Surrogate-model predictions

| crystal | functional | ideal work of separation (W_sep) [J m⁻²] |
|---|---|---|
| CuAl₂(211) [I4/mcm]/ZrTe₃(001) [P2₁/m] | ML-estimated r2SCAN+rVV10 | 0.85 |